Estimated by a model fitted to DFT

We ran ML-r2SCAN+rVV10 on orthorhombic LaScO<sub>3</sub> (001) covered by monoclinic Nb<sub>2</sub>Se<sub>3</sub> (10-1) (remark: this method failed a lab check: work of separation) and found that its W<sub>sep</sub> is 0.92 J/m^2.